Estimated by a model fitted to DFT

Td-TaIrTe4(001)/cubic ZnSe(110) junction; surrogate r2SCAN+rVV10 (remark: this method failed a lab check: work of separation); W_sep 0.24 J/m2
P63/mmc InGaO3(0001) on Pm-3m CsCl(100); surrogate r2SCAN+rVV10; W_sep 0.75 J/m2
tetragonal V3B2(201)/Pu2C3-type Y2C3(110) junction; surrogate r2SCAN+rVV10; W_sep 2.91 J/m2
hexagonal Re(0001)/palmierite-type Ba3P2O8(0001) junction; surrogate r2SCAN+rVV10 (remark: this method failed a lab check: work of separation); W_sep 0.61 J/m2
cubic LiZn(110)/anti-ThCr2Si2-type Gd2BiO2(103) junction; surrogate r2SCAN+rVV10; W_sep 1.16 J/m2
cubic PbSe(100)/hexagonal BaAgP(10-10) junction; surrogate r2SCAN+rVV10; W_sep 0.79 J/m2
Fm-3m NiSi2(111) on I41/amd HfSiO4(100); surrogate r2SCAN+rVV10 (remark: this method failed a lab check: work of separation); W_sep 0.88 J/m2
tetragonal CuInSe2(101)/orthorhombic PbO(100) junction; surrogate r2SCAN+rVV10; W_sep 0.29 J/m2
P42/n Zr3Si(100) on R-3m Ba2NF(10-14); surrogate r2SCAN+rVV10 (remark: this method failed a lab check: work of separation); W_sep 1.86 J/m2
Pnnm CuSe2(101) on Fm-3m PtSn2(110); surrogate r2SCAN+rVV10; W_sep 0.75 J/m2
Pnnm PtGe2(101) on P4/mmm CuAu(101); surrogate r2SCAN+rVV10; W_sep 2.18 J/m2
cubic YMg(110)/orthorhombic LiB3O5(100) junction; surrogate r2SCAN+rVV10 (remark: this method failed a lab check: work of separation); W_sep 1.24 J/m2
cubic YZn(100)/orthorhombic SrSnO3(010) junction; surrogate r2SCAN+rVV10 (remark: this method failed a lab check: work of separation); W_sep 4.65 J/m2
Pm-3m CuAu3(110) on Fm-3m LuN(100); surrogate r2SCAN+rVV10 (remark: this method failed a lab check: work of separation); W_sep 1.67 J/m2
Pm-3m SrHg(111) on Pm-3m HfRu(100); surrogate r2SCAN+rVV10; W_sep 2.52 J/m2
C2/m HgCdO2(11-1) on Fm-3m KBr(110); surrogate r2SCAN+rVV10; W_sep 0.66 J/m2
I41/amd TiO2(101) on P4/nmm TmOI(001); surrogate r2SCAN+rVV10; W_sep 0.22 J/m2
cubic NiMnSb(111)/hexagonal Tm(10-10) junction; surrogate r2SCAN+rVV10; W_sep 2.73 J/m2
tetragonal YSi2(101)/hexagonal Mo2GaC(0001) junction; surrogate r2SCAN+rVV10; W_sep 3.95 J/m2
rhombohedral perovskite LaCuO3(11-20)/hexagonal Zn(0001) junction; surrogate r2SCAN+rVV10; W_sep 1.83 J/m2
tetragonal VNi3(101)/hexagonal LaSeF(10-10) junction; surrogate r2SCAN+rVV10 (remark: this method failed a lab check: work of separation); W_sep 0.86 J/m2
Os(0001)/PbWO4(001) (scheelite type); surrogate r2SCAN+rVV10 (remark: this method failed a lab check: a work of adhesion's change between two substrates); W_sep 1.11 J/m2
hexagonal ZrNi3(0001)/α-B6O(10-11) junction; surrogate r2SCAN+rVV10 (remark: this method failed a lab check: work of separation); W_sep 3.92 J/m2
Pnnm FeP2(101) on I4/mmm KrF2(101); surrogate r2SCAN+rVV10; W_sep 3.53 J/m2